ML estimates for known or invented materials:

| Formula | Symmetry | Functional | Result |
|---|---|---|---|
| MgAg8Ga4 | P4mm | ML-DFT (r2SCAN) | ωp 6.49 eV |
| tetragonal SnCuTiSb3 | P4/nmm | ML-DFT (r2SCAN) | ωp 4.38 eV |
| tetragonal Bi2La4Te | I4/mmm | ML-DFT (r2SCAN) | ωp 2.78 eV |
| rhombohedral SnZr16Sc2 | R3m | ML-DFT (r2SCAN) | ωp 2.04 eV |
| tetragonal Ca11Sb10 | I4/mmm | ML-DFT (r2SCAN) | ωp 2.05 eV |
| rhombohedral MnMg16La2 | R3m | ML-DFT (r2SCAN) | ωp 2.48 eV |
| hexagonal NbSc2B2P | P63/mmc | ML-DFT (r2SCAN) | ωp 3.23 eV |
| hexagonal PtGa7Ta10Pa4N4 | P-6m2 | ML-DFT (r2SCAN) | ωp 2.16 eV |
| monoclinic Bi4Au3Cu7 | C2/m | ML-DFT (r2SCAN) | ωp 4.66 eV |
| tetragonal GaAuRh2 | P4/mmm | ML-DFT (r2SCAN) | ωp 5.50 eV |
| tetragonal AlPdCaGe2 | I-4m2 | ML-DFT (r2SCAN) | ωp 4.25 eV |
| orthorhombic Mg10Sb3As9 | Pmmm | ML-r2SCAN, from the Fermi surface | average plasma frequency 2.37 eV |
| rhombohedral Fe8MnSc3 | R3m | ML-DFT (r2SCAN) | ωp 3.12 eV |
| monoclinic RhRuSr3 | P21/c | ML-DFT (r2SCAN) | ωp 1.79 eV |
| triclinic CaLa3ZnGa3Ge4Ir4 | P1 | ML-DFT (r2SCAN) | ωp 3.15 eV |
| Te3P | R3m | ML-r2SCAN+rVV10 | ωp 7.72 eV |
| Pt3PdGa4 | P21/m | ML-r2SCAN, from the Fermi surface | average plasma frequency 5.27 eV |
| monoclinic Au3PdTi | Cm | ML-DFT (r2SCAN) | ωp 3.26 eV |
| La9Ga2Bi6Te10 | P63 | ML-r2SCAN+rVV10 | ωp 2.13 eV |
| tetragonal AlMoNb14 | P4/mmm | ML-DFT (r2SCAN) | ωp 5.48 eV |
| rhombohedral Hf4Li2SiS10 | R3m | ML-DFT (r2SCAN) | ωp 1.75 eV |
| cubic Pd6Y2B | Fm-3m | ML-DFT (r2SCAN) | ωp 3.53 eV |
| Mg8Os2Ag | Cm | ML-DFT (r2SCAN) | ωp 3.65 eV |
| trigonal Hg4SbTe4Pd3 | P-31m | ML-r2SCAN+rVV10 | ωp 3.77 eV |